Output of a DFT surrogate for materials that may not exist (not calculations).

We ran ML-r²SCAN+rVV10 on SrO(100)/SrN6(001) (remark: this method failed a lab check) and found that its work of separation is 0.43 J/m².

We ran ML-r²SCAN+rVV10 on AlGaAs2(100) [zincblende (110)]/NiSi2(111) (remark: this method failed a lab check) and found that its work of separation is 1.37 J/m².

When TiAl3(001)/K2Te(110) is calculated with ML-r²SCAN+rVV10 (remark: this method failed a lab check), the work of separation is 0.74 J/m².

We ran ML-r²SCAN+rVV10 on Ta2O5(100)/cubic SrZrO3(100), fit 4 (remark: this method failed a lab check) and found that its work of separation is 2.06 J/m².

When P3221 SiO2(10-10) on P42/nmc HgI2(001) is calculated with ML-r²SCAN+rVV10 (remark: this method failed a lab check), the work of separation is 0.73 J/m².

When TiN(100)/InGaP2(001) [zincblende (100)], fit 3 is calculated with ML-r²SCAN+rVV10 (remark: this method failed a lab check), the work of separation is 1.07 J/m².

When Pm-3m ErMg(100) on P63/mmc AlTi4N3(0001) is calculated with ML-r²SCAN+rVV10 (remark: this method failed a lab check), the work of separation is 3.02 J/m².

When RbF(100)/AlP(110), fit 2 is calculated with ML-r²SCAN+rVV10 (remark: this method failed a lab check), the work of separation is 0.45 J/m².

When AlF3(10-14)/AlB2(0001) is calculated with ML-r²SCAN+rVV10 (remark: this method failed a lab check), the work of separation is 0.81 J/m².

When monoclinic Al2O3(100)/hexagonal NbN(10-11) is calculated with ML-r²SCAN+rVV10 (remark: this method failed a lab check), the work of separation is 1.96 J/m².

We ran ML-r²SCAN+rVV10 on AlAs(110)/rhombohedral MoS2(0001) (remark: this method failed a lab check) and found that its work of separation is 0.23 J/m².

We ran ML-r²SCAN+rVV10 on Fm-3m Ag(111) on Pnma CaSnO3(001) (remark: this method failed a lab check) and found that its work of separation is 1.03 J/m².